Properties predicted by machine learning for real and hypothetical materials (not calculations)

| Compound | Space group | Method | Bulk modulus B [GPa] |
|---|---|---|---|
| orthorhombic Cs4P2Se6·4H2O | Pnnm | ML-r²SCAN | 14.5 |
| Cu2(OH)3Cl | P21/m | ML-r2SCAN+U | 51.2 |
| tetragonal Ga2 Pt1 Zr5 | I4/mcm | ML-r²SCAN | 122 |
| cubic Al1 Cu1 Ni1 Sc1 | F-43m | ML-r²SCAN | 130 |